ML-r²SCAN, from the Fermi surface predicts that Ca2PtSn in P2_1/m, #11 has a mean plasma frequency of 2.61 eV.
ML-r2SCAN gives YFe2Ga3 in Cmcm a plasma frequency of 2.26 eV.
ML-r2SCAN gives Ba2Se5B in I4mm, #107 a plasma frequency of 3.07 eV.
ML-r2SCAN gives AlZn2Ir2 in R-3m, #166 a plasma frequency of 5.66 eV.
ML-r2SCAN predicts that Ca2Pt4ZnSb3 in I4/mmm has a plasma frequency of 4.38 eV.
ML-r2SCAN gives Y6Mn12Zn21Ni4Rh15 in P-1 a plasma frequency of 2.12 eV.
ML-r²SCAN+rVV10 gives ScTiPo3 in P21/m a plasma frequency of 1.07 eV.
ML-r2SCAN gives Pd8AuSi2 in Immm, #71 a plasma frequency of 4.53 eV.
ML-r2SCAN gives TiCoRhGa in F-43m a plasma frequency of 3.08 eV.
ML-r2SCAN predicts that Sr12Zn2InSn3 in I-43m, #217 has a plasma frequency of 1.23 eV.
ML-r2SCAN gives Zr2Ti4In3O3 in C2/c, #15 a plasma frequency of 2.14 eV.
ML-r2SCAN gives La2ScPt3Ge4 in P-4m2, #115 a plasma frequency of 3.56 eV.
ML-r2SCAN gives CoPd6Cu in Fm-3m, #225 a plasma frequency of 5.75 eV.
ML-r²SCAN+rVV10, from the Fermi surface gives Zr2Np6Mn3Fe in Cmcm, #63 a mean plasma frequency of 2.08 eV.
ML-r2SCAN predicts that ZrTi4Bi5 in P-62m, #189 has a plasma frequency of 2.05 eV.
ML-r2SCAN predicts that Mn2FeNi in P4/m has a plasma frequency of 3.56 eV.
ML-r2SCAN predicts that HfZrTaNbGa6 in Cmcm, #63 has a plasma frequency of 3.14 eV.
ML-r2SCAN predicts that YV6Sn6 in P6/mmm has a plasma frequency of 1.98 eV.
ML-r2SCAN predicts that Ag4Ge4P3Pd9 in P4/mbm, #127 has a plasma frequency of 3.58 eV.
ML-r2SCAN predicts that La2Pt3Sn5 in Ibam, #72 has a plasma frequency of 2.84 eV.
ML-r2SCAN gives Ta2V3In3Rh in Immm, #71 a plasma frequency of 2.15 eV.
ML-r2SCAN gives Ba6AuP in P-31c a plasma frequency of 1.17 eV.
ML-r2SCAN predicts that Si3Te4Pd13Rh2 in C2/m, #12 has a plasma frequency of 3.02 eV.
ML-r2SCAN predicts that Mg5ReSn3 in P6_3/mcm, #193 has a plasma frequency of 3.23 eV.